# Neural-network predictions for real and hypothetical materials (not simulated directly)

amorphous Se₀.₄₆Sb₀.₂As₀.₁₈Ge₀.₁₆ by ML-r²SCAN+D3 (remark: a learned potential made the glass) -> predicted E_g (without band tails) 1.40 eV
amorphous Si₀.₆₈Ti₀.₂₂Sc₀.₁O₁.₉₅ by ML-DFT-r2SCAN (remark: a learned potential made the glass) -> predicted E_g (with band tails) 3.39 eV
amorphous Sb36Ge6S58 by ML-DFT-HSE06 (remark: a learned potential made the glass) -> predicted E_g (without band tails) 2.36 eV
amorphous Ti₀.₆₁W₀.₂₅Sc₀.₁₄O₂.₁₈ by ML-DFT-HSE06 (remark: a learned potential made the glass) -> predicted E_g (with band tails) 3.85 eV
amorphous Se₀.₃₄Sb₀.₂₈Si₀.₂Ge₀.₁₈ by ML-DFT-HSE06 (remark: a learned potential made the glass) -> predicted E_g (without band tails) 1.57 eV
amorphous Ge₀.₅₁Se₀.₄₉ by ML-DFT-HSE06 (remark: a learned potential made the glass) -> predicted E_g (without band tails) 1.85 eV
amorphous S₀.₆₃As₀.₂₅Ge₀.₁₂ by ML-r²SCAN+D3 (remark: a learned potential made the glass) -> predicted E_g (without band tails) 2.30 eV
amorphous Te₀.₆₉Ga₀.₁₆Se₀.₁₁As₀.₀₄ by ML-r²SCAN+D3 (remark: a learned potential made the glass) -> predicted E_g (without band tails) 0.96 eV
amorphous Si51Y31Al18 oxide by ML-DFT-r2SCAN (remark: a learned potential made the glass) -> predicted E_g (with band tails) 4.65 eV
amorphous S₀.₇₅Ga₀.₁₃Ge₀.₁₂ by ML-r²SCAN+D3 (remark: a learned potential made the glass) -> predicted E_g (without band tails) 1.91 eV
amorphous Sb90Al10 oxynitride with 10% N by ML-DFT-r2SCAN (remark: a learned potential made the glass) -> predicted E_g (with band tails) 2.30 eV
amorphous Te₀.₄₃Se₀.₂₁As₀.₁₈Ge₀.₁₂Ga₀.₀₆ by ML-DFT-HSE06 (remark: a learned potential made the glass) -> predicted E_g (without band tails) 1.54 eV